rhombohedral C13H11NS2 (R-3m) was studied in ML-HSE, where its estimated energy band gap equals 3.4 eV. Within ML-HSE, Sr2Rh2Te3Se2S2 (P2/m) is found to have an estimated energy band gap of 0.3 eV. hexagonal BaSrZnIn6O12 (P-6) was studied in ML-HSE, where its estimated energy band gap equals 3.2 eV. Sc6Ge10O29 (C2) was studied in an ML model of an optimally tuned hybrid, where its estimated energy band gap equals 6.8 eV. tetragonal Mg12ZnIn3 (P4/mmm) was studied in ML-HSE, where its estimated energy band gap equals 0.0 eV. Within an ML model of an optimally tuned hybrid with spin-orbit coupling, Sc4GeO8 (P1) is found to have an estimated energy band gap of 6.3 eV. Within ML-GW (G0W0@HSE06), tetragonal CdSe2 (P-42_1m) is found to have an estimated energy band gap of 2.1 eV. Within ML-HSE, monoclinic K2CaP2O6 (C2/m) is found to have an estimated energy band gap of 6.5 eV. Within ML-HSE, monoclinic KB6O5 (C2/m) is found to have an estimated energy band gap of 2.6 eV. monoclinic Mg2InO2(BO3) (P2_1) was studied in ML-HSE, where its estimated energy band gap equals 4.5 eV. Within ML-HSE, monoclinic ScOF (P2_1/c) is found to have an estimated energy band gap of 6.5 eV. Within ML-HSE, triclinic KSrBiTeO6 (P-1) is found to have an estimated energy band gap of 2.8 eV. Within ML-HSE, cubic NaRaAmWO6 (F-43m) is found to have an estimated energy band gap of 2.3 eV. orthorhombic MgTiO3 (Pca2_1) was studied in ML-DD-r2SCANH, where its estimated energy band gap equals 5.6 eV. Within ML-HSE, tetragonal Tl2Ge3F8 (I4/mmm) is found to have an estimated energy band gap of 4.6 eV. cubic WTeBr9 (P23) was studied in ML-HSE, where its estimated energy band gap equals 1.4 eV. Within ML-HSE, monoclinic RbTa8Au3S16 (Pm) is found to have an estimated energy band gap of 0.0 eV. Within ML-HSEsol, tetragonal CdMg16Be15Te32 (I-4m2) is found to have an estimated energy band gap of 2.8 eV. Within ML-HSE, ullmannite-type BiIrTe is found to have an estimated energy band gap of 0.8 eV. Within ML-HSE, trigonal K2MgU2MnCl12 (P-31c) is found to have an estimated energy band gap of 2.9 eV. tetragonal AgCdBeBiTe4 (I-4) was studied in ML-evGW0, where its estimated energy band gap equals 1.2 eV. Within ML-HSE, triclinic C2H6MnO6P2 (P-1) is found to have an estimated energy band gap of 5.7 eV. Within ML-G0W0 with spin-orbit coupling, rhombohedral Ba3Ca3In4Sb8 (R3) is found to have an estimated energy band gap of 0.8 eV. Within ML-HSE, rhombohedral CaSnTe2 (R-3m) is found to have an estimated energy band gap of 1.5 eV. Within ML-HSE, hexagonal Na2MgInGaF10 (P6_3/mmc) is found to have an estimated energy band gap of 7.3 eV. tetragonal NaPrS2 (I4_1/amd) was studied in ML-HSE (remark: 4f levels left out), where its estimated energy band gap equals 2.9 eV. K6In3As5 (Cmce) was studied in ML-HSE, where its estimated energy band gap equals 1.2 eV. Within ML-HSE, CaInO(AsO4) (P21/c) is found to have an estimated energy band gap of 4.1 eV. orthorhombic Cd2HfTiN4 (Pmn2_1) was studied in ML-HSE, where its estimated energy band gap equals 2.9 eV. orthorhombic K4ZnPdS4 (Pccm) was studied in ML-G0W0 with spin-orbit coupling, where its estimated energy band gap equals 2.8 eV. Within ML-HSE, Hg4PSe2Cl (C2) is found to have an estimated energy band gap of 1.7 eV. monoclinic PbGaIrO5 (C2/c) was studied in ML-HSE, where its estimated energy band gap equals 0.2 eV.